{"formula": "ordered Al3.5In0.5Ge", "sg": "I-4, no. 82", "case": "(001) surface plane", "xc": "ML-RPBE", "adsorption energy of O by RPBE [eV]": -1.2}
{"formula": "Cu", "case": "dilute limit of Ge doping", "xc": "ML-r2SCAN", "heat of solution from its element [eV]": 0.1}